Within ML-r²SCAN, La₈Al₃Zn₉Si₁₅Ge₅ (space group Ibam) is found to have a bare plasma frequency ωpl of 3.1 eV.

Mg3ZrO5 (space group Cmcm) was studied in ML-HSE06, where its ε∞ equals 3.5.

Within ML-r2SCAN+rVV10, Rb₂GeBr₂F₄ (space group I4/mmm) is found to have an E_form of -2.4 eV/atom.

Within ML-r²SCAN, a V_Cu (q = 0) center in KCuMnSe₅ (space group P2₁/m) (at the Cu-rich extreme) is found to have an E_f of 0.9 eV.

KSrZnAs₂Au (space group P1̄) was studied in ML-HSE06, where its ε∞ equals 9.

the NbAu₂/BAs(001) contact was studied in ML-r2SCAN with HSE06 band edges (remark: this method failed a lab check), where its Schottky barrier height for electrons equals 1.2 eV.

a stack with a mixed oxide of samarium (75%) and magnesium (25%) between amorphous SiO₂ and amorphous HfO₂ was studied in ML-r²SCAN (remark: a learned potential made the glass; this method failed a lab check; the HfO2 is largely crystalline), where its Vt shift equals -0.48 V.

AgAlO2 (space group R-3m) was studied in an ML model of an optimally tuned hybrid, where its predicted band gap equals 3.2 eV.

Within ML-DD-RSH-CAM, Ga on Rh's site in NdRhO3 (space group Pnma) (remark: further charges may be stable; 4f levels left out) is found to have an E(0/−) - E_VBM of 2.5 eV.

Hg₂MnF₈ (space group C2/m) was studied in ML-r2SCAN+U, where its CBM effective mass equals 2.0 mₑ.

Nb₂AuGa₃(0001) (space group P6₃/mmc) was studied in ML-r²SCAN, where its workfunction equals 4.4 eV.

Within ML-r²SCAN, La₃CuO₂Se₃ (space group Pnma) is found to have a CBM effective mass of 1.0 mₑ.